A fitted model's guesses for known or invented materials (not first-principles results):

When NbCsOF$_{4}$ (C2) is calculated with ML-r2SCAN+rVV10, the low-frequency dielectric constant is 7.7. When Al4GeTe4 (I-4) is calculated with ML-HSEsol, the low-frequency dielectric constant is 10.0. We ran ML-r2SCAN on CON$_{2}$S$_{2}$ (C2/c) and found that its low-frequency dielectric constant is 4.75. When Mn$_{5}$As$_{5}$S$_{3}$O$_{2}$ (Pbcn) is calculated with ML-r2SCAN and r2SCAN+rVV10, the low-frequency dielectric constant is 17.1. When CrV(AsO4)2F2 (#2) is calculated with ML-r2SCAN+U and HSE06, the low-frequency dielectric constant is 16.9. We ran ML-r2SCAN+U and HSE06 on Ni$_{6}$SiO$_{8}$ (Fm$\bar{3}$m) and found that its low-frequency dielectric constant is 9.3. We ran ML-HSEsol on Al$_{4}$SiSe$_{4}$ (I$\bar{4}$) and found that its low-frequency dielectric constant is 8.8. We ran ML-r2SCAN on LiPSe$_{2}$ (Pna2$_{1}$) and found that its low-frequency dielectric constant is 8.7. When GdLiFr$_{2}$Cl$_{6}$ (Fm$\bar{3}$m) is calculated with ML-r2SCAN and r2SCAN+rVV10, the low-frequency dielectric constant is 8.5. When Mo$_{2}$Ni$_{3}$Sc$_{4}$Sr$_{4}$O$_{16}$ (P$\bar{1}$) is calculated with ML-PBEsol+U, the low-frequency dielectric constant is 20.2. When Fe$_{2}$OF$_{4}$ (Cm) is calculated with ML-r2SCAN+U+rVV10 and HSE06, the low-frequency dielectric constant is 9.0. We ran ML-r2SCAN+U and HSE06 on W$_{3}$Fe$_{2}$O$_{12}$ (Pbcn) and found that its low-frequency dielectric constant is 8.5. We ran ML-r2SCAN on HgLu$_{2}$SiO$_{6}$ (C2/c) and found that its low-frequency dielectric constant is 12.3. We ran ML-HSE06+D3 on HgTl$_{2}$SiS$_{4}$ (I$\bar{4}$2m) and found that its low-frequency dielectric constant is 25.3. When Ge$_{3}$Sb$_{2}$TeS$_{17}$ (R$\bar{3}$m) is calculated with ML-r2SCAN and r2SCAN+rVV10, the low-frequency dielectric constant is 12.8. We ran ML-r2SCAN and r2SCAN+rVV10 on AgYS$_{2}$ (Imma) and found that its low-frequency dielectric constant is 18.0.